# Surrogate-model predictions for materials that may not exist (not simulated directly)

When a film of cubic SiGe(110) on cubic RbBr(110) is calculated with ML-r2SCAN+rVV10 with HSE06 band edges, the electron barrier from RbBr into SiGe is -1.12 eV. When a film of trigonal GeO2(10-10) on cubic Cu3NbS4(110) is calculated with ML-r2SCAN+rVV10 with HSE06 band edges, the electron barrier from Cu3NbS4 into GeO2 is -0.01 eV. We ran ML-r2SCAN+rVV10 with HSE06 band edges on Pbam Bi2Al4O9(100) on F-43m CdTe(110) and found that its electron barrier from CdTe into Bi2Al4O9 is 1.05 eV. When I4/mmm Cs2HgO2(001) on Pm-3m BaSnO3(100), fit 2 is calculated with ML-r2SCAN+rVV10 with HSE06 band edges, the electron barrier from BaSnO3 into Cs2HgO2 is 0.66 eV. We ran ML-r2SCAN+rVV10 with HSE06 band edges on a film of cubic ZnS(110) on cubic ScAuSn(100) and found that its electron barrier from ScAuSn into ZnS is 0.88 eV. When a film of tetragonal ZnSnP2(110) on cubic SnF3(100) is calculated with ML-r2SCAN+rVV10 with HSE06 band edges, the electron barrier from SnF3 into ZnSnP2 is -0.10 eV. We ran ML-r2SCAN+rVV10 with HSE06 band edges on a film of orthorhombic Sr2In2O5(100) on hexagonal K3Bi(0001) and found that its electron barrier from K3Bi into Sr2In2O5 is 0.80 eV. We ran ML-r2SCAN+rVV10 with HSE06 band edges on a film of cubic ZnSe(110) on tetragonal Bi2O2Se(103) and found that its electron barrier from Bi2O2Se into ZnSe is 1.55 eV.